Estimates, from a fitted model

Columns: ML-estimated formation enthalpy [eV/atom]; ML-estimated polycrystalline bulk modulus [gigapascals]
CuGe₂, 0.02, 91
Ge₂I₂O₃, -1.28, 20.5
FeTe3, -0.15, 56
Eu₂Ge₂Se₇, -1.07, 36.4
Zr3B, -0.43, 115
CaGeSe2, -1.22, 44.4
YbCl₃O₆, -0.83, 23.4
AlRbH₂CS₅, -0.67, 13.5
TaBr₄, -1.04, 16.3
RuYb₂, -0.28, 59
Hf₃Mg₆P₂H₃N₅, -1.09, 110
CuGe, 0.00, 102
Sm2Se4O15, -1.61, 54
In2Pb2S7, -0.48, 40.2
CaMg(GeO₃)₂, -2.60, 107
TaGa2, -0.21, 130